Surrogate-model predictions

surrogate r2SCAN run on Al2O3 (R-3c), S migration by the vacancy mechanism, corundum, on O's site, paired with a vacancy of O, charge -2 finished: rate-limiting migration barrier = 5.3 eV